Estimated by a model fitted to DFT

zinc-blende GaAs (F-43m), Se at an As site next to substitutional Ta on the Ga sublattice; estimated HSE06; association energy for Se_As(+1) + Ta_Ga(+1) → Se_As–Ta_Ga(+2) -0.25 eV
wurtzite AlN (P63mc), As on N's site next to Lu on Al's site; surrogate HSE06; reaction energy gain for As_N(+1) + Lu_Al(0) → As_N–Lu_Al(+1) 0.15 eV
HfO2 (Pca21), vacancy-mediated B diffusion, polar orthorhombic, on Hf's site, paired with a vacancy of Hf, charge -5; ML-estimated r2SCAN; hopping barrier for long-range diffusion 2.19 eV
bixbyite In2O3, nearest-neighbour pair of the Cl-on-O substitution and a single Be atom replacing In; ML-predicted HSE06; pair binding energy at total charge +2 0.54 eV